ML estimates for materials that may not exist (not calculations).

TiIr contact to GaN(0001) / ML-r2SCAN with HSE06 band edges (remark: this method failed a lab check) / Ec − EF at the interface: 0.77 eV
VNi2Ga contact to ZnO(0001) / ML-r2SCAN with HSE06 band edges (remark: this method failed a lab check) / Ec − EF at the interface: -0.62 eV